defect chalcopyrite ZnAl₂Te₄ was studied in ML-r²SCAN, where its CBM effective mass equals 0.4 mₑ.